Machine-learning estimates for possibly hypothetical materials:

crystal	symmetry	method	bulk modulus [GPa]
In2Au6Cu	P-62m	ML-r2SCAN	122
Ta4ZrHfB4	P-6m2	ML-r2SCAN	224